## V5Se2S6 (C2/m)
ML-r2SCAN results
transverse elastic wave velocity vt: 3.40 km s⁻¹

## N1 Nb24 P3 Ti8 (P3̄m1)
ML-r2SCAN results
longitudinal wave velocity: 5.56 km s⁻¹

## B2 O6 Sr1 Zn2 (R3̄m)
ML-r2SCAN results
highest long-wavelength LO phonon frequency ωLO: 1409 1/cm

## Ir3 Mn2 Pd3 Rh6 Sb2 (F4̄3m)
ML-r2SCAN results
C44: 108.1 GPa

## C1 Co1 F2 O3 Zn1 (P6₃)
ML-r2SCAN+U and HSE06 results
maximum energy harvesting figure of merit: 0.49 GPa

## Cu9 O16 Ta3 V4 (P1̄)
ML-r2SCAN+U results
estimated smallest direct gap: 0.69 eV

## Ga1 La1 S5 Sr2 (Cmc2₁)
ML-r2SCAN+rVV10 and r2SCAN results
effective mass of the hole polaron: 2.43 m_e

## C₁₅H₁₃NaN₂OS₂ (P1̄)
ML-r2SCAN+rVV10 results
transverse elastic wave velocity vt: 1.85 km s⁻¹

## Li1 O4 Rb1 Se1 (P6₃), temp. 300 K
ML-r2SCAN results
median τ of heat-carrying phonons: 2.80 ps

## Ge2 Hf1 N4 (Pnna)
ML-r2SCAN+SOC results
spin-splitting coefficient αCB: 0.0000 eV Å

## Mn2 Mo1 Pt3 (P4/mmm)
ML-r2SCAN results
D(EF): 0.305 per eV per atom

## Gd1 Mo1 O4 (P1̄)
ML-r2SCAN shifted to the HSE06 gap results
theoretical maximum power conversion efficiency of a 0.5 μm thick solar cell from direct absorption: 15.7 %

## SrMg3Cu3SnPt2 (P4/mmm)
ML-r2SCAN results
C13: 56 GPa

## Ba1 Ir1 Zn2 (Cmcm)
ML-r2SCAN results
volume-specific absorption cross-section σ_abs/V of a small sphere in H₂O (400–700 nm): 20.3 μm²/μm³

## B1 Ba2 Cu1 Pd6 (R3̄m)
ML-r2SCAN results
lowest plasmon frequency: 9.5 eV

## Ag3 Ga6 Ge5 Pd6 (P4mm)
ML-r2SCAN results
ρ × λ (worst axis): 37.2 ×10⁻¹⁶ Ω m²